- Fm-3m YN(100) on Pnma TiSi(001): ML-r²SCAN+rVV10 (remark: this method failed a lab check) W<sub>sep</sub> 1.65 J/m^2
- ZnO (10-10)/ZnCN<sub>2</sub> (110): ML-r²SCAN+rVV10 (remark: this method failed a lab check) W<sub>sep</sub> 0.91 J/m^2
- Cu<sub>2</sub>ZnSnSe<sub>4</sub> (001)/Nb<sub>2</sub>O<sub>5</sub> (001): ML-r²SCAN+rVV10 (remark: this method failed a lab check) W<sub>sep</sub> 0.57 J/m^2
- Pnna BiTaO4(110) on F-43m CdTe(110): ML-r²SCAN+rVV10 (remark: this method failed a lab check) W<sub>sep</sub> 0.40 J/m^2
- F-43m GaP(110) on Pnma YCrO3(100): ML-r²SCAN+rVV10 (remark: this method failed a lab check) W<sub>sep</sub> 1.44 J/m^2
- Al (111)/Bi<sub>2</sub>Sn<sub>2</sub>O<sub>7</sub> (110): ML-r²SCAN+rVV10 (remark: this method failed a lab check) W<sub>sep</sub> 1.41 J/m^2
- Co<sub>2</sub>FeSi (110)/monoclinic MoO<sub>2</sub> (10-1), coincidence cell 2: ML-r²SCAN+rVV10 (remark: this method failed a lab check) W<sub>sep</sub> 2.02 J/m^2
- Hf<sub>3</sub>Ge<sub>2</sub> (110)/ZnO (10-10): ML-r²SCAN+rVV10 (remark: this method failed a lab check) W<sub>sep</sub> 2.94 J/m^2
- BAsO<sub>4</sub> (100)/Ge (111): ML-r²SCAN+rVV10 (remark: this method failed a lab check) W<sub>sep</sub> 0.83 J/m^2
- Sc<sub>4</sub>C<sub>3</sub> (110)/V<sub>2</sub>O<sub>5</sub> (001): ML-r²SCAN+rVV10 (remark: this method failed a lab check) W<sub>sep</sub> 3.62 J/m^2
- Re (10-10)/trigonal La<sub>2</sub>O<sub>3</sub> (0001): ML-r²SCAN+rVV10 (remark: this method failed a lab check) W<sub>sep</sub> 1.74 J/m^2
- Cmcm ZrSi(001) on R-3m Bi2Se3(0001): ML-r²SCAN+rVV10 (remark: this method failed a lab check) W<sub>sep</sub> 1.00 J/m^2
- SrSiO<sub>3</sub> (10-1)/CuGaSe<sub>2</sub> (110): ML-r²SCAN+rVV10 (remark: this method failed a lab check) W<sub>sep</sub> 0.67 J/m^2
- BaZnF<sub>4</sub> (010)/CaF<sub>2</sub> (110), coincidence cell 2: ML-r²SCAN+rVV10 (remark: this method failed a lab check) W<sub>sep</sub> 0.70 J/m^2
- P4/mmm PdHg(101) on Fd-3m Ge(100): ML-r²SCAN+rVV10 (remark: this method failed a lab check) W<sub>sep</sub> 1.82 J/m^2
- cubic CdSe (110)/orthorhombic BaTiO<sub>3</sub> (100): ML-r²SCAN+rVV10 (remark: this method failed a lab check) W<sub>sep</sub> 0.57 J/m^2
- Zr<sub>3</sub>O (11-23)/InGaAs<sub>2</sub> (001) [zincblende (100)]: ML-r²SCAN+rVV10 (remark: this method failed a lab check) W<sub>sep</sub> 2.68 J/m^2
- CdAs<sub>2</sub>O<sub>6</sub> (10-11)/Lu<sub>2</sub>Si<sub>2</sub>O<sub>7</sub> (010): ML-r²SCAN+rVV10 (remark: this method failed a lab check) W<sub>sep</sub> 1.34 J/m^2
- Ba<sub>3</sub>As<sub>2</sub>O<sub>8</sub> (01-12)/BaSnO<sub>3</sub> (100): ML-r²SCAN+rVV10 (remark: this method failed a lab check) W<sub>sep</sub> 1.18 J/m^2
- WC (10-11)/SrGeO<sub>3</sub> (10-1): ML-r²SCAN+rVV10 (remark: this method failed a lab check) W<sub>sep</sub> 1.70 J/m^2
- MgTe<sub>2</sub> (100)/CoCr<sub>2</sub>O<sub>4</sub> (100): ML-r²SCAN+rVV10 (remark: this method failed a lab check) W<sub>sep</sub> 1.54 J/m^2
- P-3m1 SiTe2(0001) on Pm-3m TmTl(110), fit 3: ML-r²SCAN+rVV10 (remark: this method failed a lab check) W<sub>sep</sub> 1.61 J/m^2
- I4/mmm In(101) on P4/nmm LaOBr(001): ML-r²SCAN+rVV10 (remark: this method failed a lab check) W<sub>sep</sub> 0.25 J/m^2
- orthorhombic CsPbBr<sub>3</sub> (010)/Sr (0001): ML-r²SCAN+rVV10 (remark: this method failed a lab check) W<sub>sep</sub> 1.47 J/m^2
- LaS (100)/Zn<sub>2</sub>SnO<sub>4</sub> (001) [spinel (100)]: ML-r²SCAN+rVV10 (remark: this method failed a lab check) W<sub>sep</sub> 2.35 J/m^2
- NiSb<sub>2</sub> (010)/cubic GeTe (111): ML-r²SCAN+rVV10 (remark: this method failed a lab check) W<sub>sep</sub> 0.70 J/m^2
- Au (110)/ThTe (110): ML-r²SCAN+rVV10 (remark: this method failed a lab check) W<sub>sep</sub> 2.73 J/m^2
- tetragonal HfO<sub>2</sub> (100)/Ti<sub>5</sub>Si<sub>4</sub> (001): ML-r²SCAN+rVV10 (remark: this method failed a lab check) W<sub>sep</sub> 2.34 J/m^2
- Nb<sub>5</sub>Si<sub>3</sub> (110)/Nb<sub>3</sub>Ge (100): ML-r²SCAN+rVV10 (remark: this method failed a lab check) W<sub>sep</sub> 4.61 J/m^2
- MoGe<sub>2</sub> (100)/AgAlTe<sub>2</sub> (110): ML-r²SCAN+rVV10 (remark: this method failed a lab check) W<sub>sep</sub> 1.25 J/m^2
- Hf (10-10)/BaO<sub>2</sub> (110): ML-r²SCAN+rVV10 (remark: this method failed a lab check) W<sub>sep</sub> 5.55 J/m^2
- bcc W (110)/MgB<sub>4</sub> (001): ML-r²SCAN+rVV10 (remark: this method failed a lab check) W<sub>sep</sub> 4.29 J/m^2